Predictions of a model fitted to DFT (not calculations):

Crystal  Space group  Functional  Result
InGaSnO4  Pc  ML-r²SCAN  estimated band-gap energy 1.84 eV
Ba3Zn2O5  Cmcm  ML-HSE06  ε_inf 3.87